At the ML-r2SCAN+U level, Ca3Fe2MoO9 (space group P1) (remark: without LO-TO splitting) shows a highest-frequency Γ mode without LO–TO splitting of 818 cm^-1.
According to ML-r2SCAN+U+rVV10, Ti2IBrCl2 (space group Pmn21) (remark: without LO-TO splitting) has a highest-frequency Γ mode without LO–TO splitting of 286 cm^-1.
At the ML-r2SCAN level, GaV2Se4 (space group C2/m) (remark: without LO-TO splitting) shows a highest-frequency Γ mode without LO–TO splitting of 281 cm^-1.
At the ML-r2SCAN level, Dy3Y5O12 (space group P1) (remark: without LO-TO splitting) shows a highest-frequency Γ mode without LO–TO splitting of 591 cm^-1.